Estimates from a network trained on simulations

Calculations on La_{Sr} in Sr2GaNbO6 in I4/m (growth conditions giving the lowest defect formation energy) with ML-r²SCAN with HSE06 band edges (remark: further charges may be stable) yield a formation energy with Fermi level in mid gap of -0.92 eV.
With ML-r²SCAN+rVV10, we obtain for Os(0001) on VB(101) (CrB structure) (remark: this method failed a lab check) a work of separation of 5.16 J/m².
Calculations on Te18H18S4 in P21/c with ML-r²SCAN+rVV10 yield a mean electron mass of 0.69 electron masses.
With ML-r²SCAN+rVV10, we obtain for a-Sn17Te83 (remark: a learned potential made the glass) a density of 5.94 g/cm³.
With ML-r2SCAN, we obtain for LiYMgCrN4 in Pc a shear modulus of 44.3 GPa.
Calculations on FeIn5 in Cmmm with ML-r2SCAN yield an energy of formation of 0.14 eV per atom.
With ML-r²SCAN+rVV10, we obtain for CsLaGeSe3 in P21/m a mean electron mass of 0.49 electron masses.
With ML-r²SCAN with HSE06 band edges, we obtain for Ca_{Rb} in Rb2PtC2 in P1 (growth conditions giving the lowest defect formation energy) (remark: further charges may be stable) a formation energy with Fermi level in mid gap of 0.59 eV.
With ML-r2SCAN, we obtain for BaNa2LaIn2Ga2 in Pmmm a plasma frequency of 3.41 eV.
Calculations on Tl4Ga6Si3Hg2Te19 in Cmc21 with ML-HSE06 yield an estimated band gap of 1.50 eV.
With ML-PBEsol+U, we obtain for Gd2Ti2Po2Ge2O15 in I4mm (remark: without LO-TO splitting) a top optical phonon of 821 cm⁻¹.
With ML-r2SCAN, we obtain for Na3Sc2TiS6 in P21 a shear modulus of 34.6 GPa.
With ML-r²SCAN with HSE06's shift, we obtain for amorphous 29.4Ta2O5–52.9ZrO2–17.6Nb2O5 (mol%) (remark: a learned potential made the glass; this method failed a lab check) an estimated Tauc gap of 4.45 eV.
With ML-r²SCAN+rVV10, we obtain for HfGaGe2 in Immm an estimated band gap of 0.00 eV.
Calculations on Y7In3N2 in Cmmm with ML-r²SCAN, from the Fermi surface yield a mean plasma frequency of 2.18 eV.
With ML-r²SCAN+rVV10 with HSE06 band edges, we obtain for O on As's site in BeZn3Cd4As12P4 in C2 (in the growth that favours it most) (remark: further charges may be stable) a formation energy with Fermi level in mid gap of 3.23 eV.
With an ML model of a dielectric-dependent hybrid + SOC, we obtain for a β-(In0.25Ga0.75)2O3/β-Al0.25In0.5Ga1.25O3 heterostructure on β-Al1.5Ga0.5O3(−201) (remark: this method failed a lab check) a hole barrier from the first layer into the second of -0.05 eV.
With ML-HSE06, we obtain for Mg_{Tb} in xenotime TbPO4 (remark: further charges may be stable; 4f levels left out) a transition level above valence band (0/-1) of 0.59 eV.
With ML-r²SCAN with HSE06 band edges, we obtain for O vacancy in Ba2GeO4 in Pna21 (remark: further charges may be stable) a transition level above valence band (+1/0) of 2.59 eV.
With ML-r2SCAN, we obtain for a neutral N vacancy in ZnGa2GeN4 in I-4 (N-rich) a defect formation energy of 3.32 eV.
With ML-r²SCAN+rVV10, we obtain for Hf2TlSnPS9 in Pnma an energy of formation of -1.01 eV per atom.
With ML-r²SCAN+rVV10, we obtain for Ta2Se/1L-phosphorene a unrelaxed work of separation of 0.35 J/m².
With ML-r²SCAN+rVV10, we obtain for CdAg2GeS2O2 in P21/c (for T = 300 K) an isotopically pure lattice thermal conductivity of 0.48 W/(m K).
With ML-r²SCAN+rVV10, we obtain for tetragonal ZrO2 (001)/pyrochlore Ca2Nb2O7 (110), lattice match 2 (remark: this method failed a lab check) a work of separation of 1.05 J/m².